Task: estimate the ML-HSE result for Sr3CoMg2O9 (P-3m1, No. 164).
Answer: predicted band gap 0.0 eV

Q: What does ML-HSE give for FeHfSeO6 (P312)?
A: The predicted band gap is 1.8 eV.

Q: What does ML-HSE give for C21H16O2S (P1, No. 1)?
A: The predicted band gap is 3.4 eV.

Q: What does ML-HSE give for Zn3Ge6TeSe4O26 (Cm, No. 8)?
A: The predicted band gap is 2.8 eV.

Task: estimate the ML-HSE result for CeBaMoO6 (P21212, No. 18).
Answer: predicted band gap 3.7 eV

Task: estimate the ML-G0W0 with spin-orbit coupling result for Sr2CdSe3 (Pnma, No. 62).
Answer: predicted band gap 3.1 eV

Q: What does ML-HSE give for Fe2TaO4N (Pnma, No. 62)?
A: The predicted band gap is 2.7 eV.

Task: estimate the ML-HSE result for Re9Ni3Cl22O2 (P-1).
Answer: predicted band gap 1.9 eV

Task: estimate the ML-HSE result for TlGe2PTe4 (R3m, No. 160).
Answer: predicted band gap 0.3 eV

Q: What does ML-HSE give for YPtTeO6 (Cmm2, No. 35)?
A: The predicted band gap is 0.7 eV.

Q: What does ML-HSE give for AlBaO4F (C2/m, No. 12)?
A: The predicted band gap is 5.1 eV.

Task: estimate the ML-HSE result for ordered GaSb0.5As0.5 (Pna21, No. 33).
Answer: predicted band gap 1.0 eV

Task: estimate the ML-DD-r2SCANH with spin-orbit coupling result for Sc7O6N3 (P-31m, No. 162).
Answer: predicted band gap 3.3 eV

Q: What does ML-HSE give for Ba2PaVO6 (Fm-3m, No. 225)?
A: The predicted band gap is 2.7 eV.

Task: estimate the ML-HSE result for ZnSi2O5 (Cmcm).
Answer: predicted band gap 5.9 eV

Task: estimate the ML-HSE result for Cs3Pb4Cl12 (Im-3, No. 204).
Answer: predicted band gap 0.0 eV

Q: What does ML-DD-r2SCANH with spin-orbit coupling give for Pt3TiO8 (R-3m)?
A: The predicted band gap is 3.0 eV.

Q: What does ML-HSE give for KAg3Ta12O32 (P222, No. 16)?
A: The predicted band gap is 3.8 eV.

Q: What does ML-HSE give for CsLiPbS2 (R3, No. 146)?
A: The predicted band gap is 2.6 eV.

Task: estimate the ML-HSE result for SrSn3Sb2Se2S5 (Pnma, No. 62).
Answer: predicted band gap 1.3 eV

Task: estimate the ML-HSE result for Y8MnFe4Sc2ZrO24 (Cc, No. 9).
Answer: predicted band gap 2.6 eV

Q: What does ML-GW (G0W0@r2SCAN) give for GeS2 (I4/mcm)?
A: The predicted band gap is 3.1 eV.

Task: estimate the ML-HSE result for Cu2InIrO6 (C2/c, No. 15).
Answer: predicted band gap 0.9 eV

Task: estimate the ML-HSE result for NdNb2Al2BiO11 (P1, No. 1) (remark: 4f levels left out).
Answer: predicted band gap 4.3 eV